Surrogate-model predictions

## tetragonal TiSb2(112)/orthorhombic CoGe2(110)
ML-estimated r2SCAN+rVV10 results
work per unit area to separate the interface into two free surfaces: 2.14 J m-2

## cubic V3Sn(100)/cubic RuSi(100)
ML-estimated r2SCAN+rVV10 results
remark: this method failed a lab check: work of separation
work per unit area to separate the interface into two free surfaces: 4.54 J m-2

## rhombohedral MnTiO3(10-14)/cubic ZrO2(110)
ML-estimated r2SCAN+rVV10 results
work per unit area to separate the interface into two free surfaces: 1.68 J m-2

## P-6m2 ZrTe(11-20) on Pnma NiGe(001)
ML-estimated r2SCAN+rVV10 results
work per unit area to separate the interface into two free surfaces: 1.64 J m-2

## cubic Laves phase PrPt2(111)/cubic HoTl(111)
ML-estimated r2SCAN+rVV10 results
work per unit area to separate the interface into two free surfaces: 3.38 J m-2

## hexagonal Na3Sb(10-10)/trigonal La2O3(0001)
ML-estimated r2SCAN+rVV10 results
work per unit area to separate the interface into two free surfaces: 0.47 J m-2

## Ni(001) on ZrC(001) (rock salt structure)
ML-estimated r2SCAN+rVV10 results
remark: this method has passed no lab check, and failed one on pairs that react
reversible work per unit area to separate the interface into two free surfaces: 3.34 J m-2

## C49 ZrSi2(021)/tetragonal MnPd(110)
ML-estimated r2SCAN+rVV10 results
work per unit area to separate the interface into two free surfaces: 3.12 J m-2